| Formula | Symmetry | System | Method | Site-exchange energy for two neighboring atoms [eV] |
|---|---|---|---|---|
| Ba8IrPd5 | I-4 | Pd and Ir on each other's sites, charge: 0 | ML-DFT-r2SCAN | -0.08 |
| In2PAs | Iba2, No. 45 | As–P exchange defect, charge: 0 | ML-r²SCAN+rVV10 | -0.01 |
| Ba3ZrS5 | P4/mmm, No. 123 | Ba–Zr exchange defect, charge: 0 | ML-r²SCAN+rVV10 | 3.21 |
| ZnCo2Au | Pm-3m, No. 221 | Co–Zn exchange defect, charge: 0 | ML-DFT-r2SCAN | 0.12 |